Surrogate-model predictions

Crystal; Space group; Case; Theory; Remark; Result
fluorite-type CoSi2; -; diffusion of the Ru_{Si}-V_{Si} complex; surrogate r²SCAN; -; migration barrier 1.99 eV
diamond cubic Si; Fd-3m; interstitial Cr next to interstitial H; ML-HSE; -; binding energy (positive if they attract) (Cr_i(+1) + H_i(-1) → Cr_i–H_i(0)) 1.61 eV
HfSiO4; I41/amd; Na on Hf's site next to Sb on Si's site; ML-HSE; shallow levels aren't counted; transition level above valence band (+2/+1) 0.11 eV
2H-MoS2; P63/mmc, No. 194; fluorine dopant on a sulfur site paired with a silicon dopant on a molybdenum site (F_{S}–Si_{Mo}); estimated HSE; -; binding energy (positive if they attract) (F_S(0) + Si_Mo(-2) → F_S–Si_Mo(-2)) 0.79 eV
fluorite-type CaF2; -; Te_{i} diffusion, q = 0; estimated r²SCAN; -; migration barrier 0.74 eV
monoclinic Ga2O3; -; lithium at an interstitial site paired with vanadium at an interstitial site; ML-HSE; -; binding energy (positive if they attract) (Li_i(+1) + vanadium_i(0) → Li_i–vanadium_i(+1)) 0.26 eV
cubic Y2O3; Ia-3; Al on Y's site next to interstitial Na; ML-estimated HSE; shallow levels aren't counted; transition level above valence band (0/-1) 5.4 eV
monoclinic HfO2; P21/c, No. 14; sodium dopant on a hafnium site paired with a titanium dopant on a hafnium site (Na_{Hf}–Ti_{Hf}); ML-estimated HSE; -; binding energy (positive if they attract) (Fermi level at the conduction band's bottom) -0.86 eV
HfZrO4; Pc; Mg on Zr's site next to a vacancy of Hf, an ordered alloy; surrogate HSE; shallow levels aren't counted; transition level below conduction band (-1/-2) 4.01 eV
α-Al2O3; R-3c, No. 167; niobium dopant on an aluminum site paired with the oxygen vacancy (Nb_{Al}–V_{O}); ML-HSE; shallow levels aren't counted; transition level above valence band (-1/-2) 7.05 eV
α-quartz SiO2; P3221; Ba on Si's site next to S on O's site; ML-estimated HSE; -; binding energy (positive if they attract) (Fermi level at mid-gap) 1.71 eV
orthorhombic N2OSi2; -; C_{i} diffusion, q = +4; ML-predicted r²SCAN; -; migration barrier 1.72 eV
wurtzite AlN; -; S_{i} diffusion, q = +2; ML-estimated r²SCAN; -; migration barrier 1.69 eV
tetragonal GeO2; -; lanthanum dopant on a germanium site paired with the germanium vacancy (La_{Ge}–V_{Ge}); ML-HSE; -; binding energy (positive if they attract) (La_Ge(-1) + v_Ge(0) → La_Ge–v_Ge(-1)) 2.07 eV
zinc-blende ZnS; F-43m; N on S's site next to Na on Zn's site; surrogate HSE; -; binding energy (positive if they attract) (N_S(0) + Na_Zn(-1) → N_S–Na_Zn(-1)) 0.68 eV
cubic TeZn; -; carbon dopant on a zinc site paired with a zirconium dopant on a zinc site (C_{Zn}–Zr_{Zn}); ML-estimated HSE; -; binding energy (positive if they attract) (Fermi level at the valence band's top) -0.84 eV
4H-CSi; P63mc, No. 186; silicon vacancy paired with iron at an interstitial site (V_{Si}–Fe_{i}); ML-predicted HSE; -; binding energy (positive if they attract) (between neutral defects) 4.4 eV
diamond-cubic C; -; Br_{i} diffusion, q = 0; estimated r²SCAN; -; migration barrier 4.95 eV
rutile O2Sn; P42/mnm, No. 136; arsenic dopant on a tin site paired with vanadium at an interstitial site; surrogate HSE; shallow levels aren't counted; transition level above valence band (+1/0) 2.79 eV
BN; F-43m; Si on B's site next to interstitial Co; ML-HSE; -; binding energy (positive if they attract) (Si_B(+1) + Co_i(0) → Si_B–Co_i(+1)) 0.56 eV
TaN; P-6m2; Ru migration by the vacancy mechanism, WC-type, on N's site, paired with a vacancy of N; ML-r²SCAN; -; migration barrier 4.96 eV
m-O2Zr; -; titanium dopant on a zirconium site paired with sodium at an interstitial site (Ti_{Zr}–Na_{i}); ML-estimated HSE; -; binding energy (positive if they attract) (Ti_Zr(-1) + Na_i(+1) → Ti_Zr–Na_i(0)) 0.68 eV
bixbyite In2O3; -; B_{i} diffusion, q = +1; ML-r²SCAN; -; migration barrier 1.5 eV
beta-N4Si3; P63/m, No. 176; sulfur dopant on a nitrogen site paired with a zinc dopant on a silicon site (S_{N}–Zn_{Si}); ML-predicted HSE; shallow levels aren't counted; transition level above valence band (-1/-3) 5.71 eV
fcc Rh; -; diffusion of the Ca_{Rh}-V_{Rh} complex; ML-estimated r²SCAN; -; migration barrier 1.98 eV
magnesium oxide (MgO); Fm-3m, No. 225; aluminum dopant on a magnesium site paired with a calcium dopant on a magnesium site (Al_{Mg}–Ca_{Mg}); estimated HSE; -; binding energy (positive if they attract) (between neutral defects) 0 eV
B4 OZn; -; oxygen vacancy paired with lithium at an interstitial site (V_{O}–Li_{i}); ML-HSE; -; binding energy (positive if they attract) (v_O(0) + Li_i(+1) → v_O–Li_i(+1)) 0.1 eV
sphalerite-type CdTe; -; silver dopant on a cadmium site paired with a magnesium dopant on a cadmium site (Ag_{Cd}–Mg_{Cd}); ML-predicted HSE; -; binding energy (positive if they attract) (between neutral defects) 0.05 eV
ordered zincblende As2GaIn; -; Hf_{i} diffusion, q = +4; surrogate HSE; -; migration barrier 1.68 eV
rocksalt NZr; -; diffusion of the Ge_{Zr}-V_{Zr} complex; ML-predicted r²SCAN; -; migration barrier 2.95 eV
wurtzite GaN; P63mc; Sc on Ga's site next to interstitial Ni; surrogate HSE; shallow levels aren't counted; transition level above valence band (+2/+1) 0.84 eV
zincblende GaSb; -; diffusion of the Sc_{Ga}-V_{Ga} complex, q = -1; ML-r²SCAN; -; migration barrier 1.71 eV